Properties predicted by machine learning for possibly hypothetical materials (not simulated directly)

At the ML-r2SCAN with HSE06 band edges level, the O_i defect in Rh2O3 (No. 12) (remark: further charges may be stable) shows a charge-state transition level (+/0) referenced to the VBM of 0.66 eV. At the ML-DFT-r2SCAN level, non-crystalline zirconium-oxygen (95 at.% Zr and 5 at.% O, mass density 2.335 g cm⁻³) (remark: a learned potential made the glass) shows a static dielectric constant ε0 of 17.0.